A fitted model's guesses for possibly hypothetical materials (not first-principles results).

Compound, Space group, System, Functional, Remark, Result
"zinc gallium indium tantalum oxide glass (Ga/(Zn+Ga+In+Ta) = 0.33, In/(Zn+Ga+In+Ta) = 0.28, Ta/(Zn+Ga+In+Ta) = 0.05)", -, -, ML-r2SCAN meta-GGA, a learned potential made the glass, static relative permittivity 14.2
HfZn2/Si (111) Schottky contact, -, -, ML-r2SCAN meta-GGA, -, interface energy per unit area 0.46 J m-2
CaSm4NiO8, Imm2, -, ML-r2SCAN+U, without LO-TO splitting, highest optical phonon frequency at Γ 633 1/cm
"Se-S-Ga glass (33 at.% S and 8 at.% Ga, balance Se)", -, -, an ML model of a learned potential, -, specific mass 3.52 g/cc
Ni2ZrO4, Pbam, "substitutional Co on the Ni site, growth conditions most conducive to defect formation", ML-r2SCAN with HSE06 band edges, further charges may be stable, ΔH_f (E_F = E_VBM + E_g/2) 0.39 eV
aluminum tin oxide glass (Sn/(Al+Sn) = 0.32), -, -, ML-r2SCAN+rVV10, a learned potential made the glass, gravimetric density 4.58 g/cc
Sc4Ti3S6, C2/m, (1 0 -1) surface, "ML-BEEF-vdW, on RPBE's structures", -, CO adsorption energy (BEEF-vdW) -1.91 eV
Im-3m Mo(100) on I4/mmm BaO2(001), -, -, ML-r2SCAN+rVV10, this method failed a lab check, work of separation 5.24 J m-2
ZnAl2As2Se, Imm2, temperature: 300, ML-r2SCAN+rVV10, -, "isotopically pure average lattice thermal conductivity at 300 K (r2SCAN, BTE) 20.5 W/(m K)"
Bi3O4F, P2/c, -, ML-HSE06 hybrid DFT, -, clamped-ion dielectric permittivity ε(∞) 4.58
GeO2, I4_1/amd, (1 0 1) surface, ML-RPBE, -, RPBE-calculated hydrogen adsorption energy ΔE_H* 0.43 eV
ZrSi (001) [Cmcm]/AlInP2 (001) [P-4m2] [zincblende (100)] interface, -, -, ML-r2SCAN+rVV10, this method failed a lab check, work of separation 1.67 J m-2
ilmenite-type CaSnO3, -, substitutional Li on the Ca site, ML-DD-RSH-CAM, further charges may be stable, (0/+) defect level above the top of the valence band 1.63 eV
AlBe on amorphous HfO2, -, -, ML-r2SCAN meta-GGA, a learned potential made the glass; this method failed a lab check, effective work function 3.46 eV
AgTe3Cl6, P2_1/c, "(0 1 1) surface, from the bulk band edges", ML-r2SCAN+rVV10, -, ionization potential 6.46 eV
β-AlInxGa1−xO3 (x = 0.25)/β-AlxIn1−xGaO3 (x = 0.5) heterojunction on β-Al0.25Ga1.75O3(010), -, -, an ML model of a dielectric-dependent hybrid with spin–orbit coupling, this method failed a lab check, band offset CBM(β-Al0.5In0.5GaO3) − CBM(β-AlIn0.25Ga0.75O3) -0.76 eV
FeW(PO4)2, P2_1/m, -, ML-r2SCAN+U, without LO-TO splitting, highest optical phonon frequency at Γ 1244 1/cm
β-Al1.25Ga0.75O3/β-Al1.5In0.25Ga0.25O3 on β-Al0.75In0.25GaO3(010), -, -, an ML model of a dielectric-dependent hybrid with spin–orbit coupling, this method failed a lab check, band offset VBM(β-Al1.25Ga0.75O3) − VBM(β-Al1.5In0.25Ga0.25O3) 0.14 eV
"Te-Ti-H glass (31 at.% Ti and 26 at.% H, balance Te, ρ = 2.407 g/cm³)", -, -, ML-r2SCAN+rVV10, a learned potential made the glass, Young's modulus (Y) 60 GPa
BN (0001) [P6_3/mmc]/KInTe2 (100) [I4/mcm], -, -, ML-r2SCAN+rVV10 with HSE06 band edges, -, band offset VBM(BN) − VBM(KInTe2) -1.03 eV
Al5C3P, P6_3mc, 300 K, ML-r2SCAN meta-GGA, -, lattice thermal conductivity κ_pure of isotopically pure material 18.5 W/(m K)
RbCl, Fm-3m, -, ML-r2SCAN meta-GGA, -, electronic dielectric permittivity ε_el (r2SCAN meta-GGA) 2.24
Ia-3 Sc2O3(110) on P4/nmm LaSF(001), -, -, ML-r2SCAN+rVV10, this method failed a lab check, work of separation 0.87 J m-2
stannite-type Cu2CdGeTe4, -, substitutional Al on the Cu site, ML-HSE06 hybrid DFT, further charges may be stable, (0/+) defect level above the top of the valence band 0.65 eV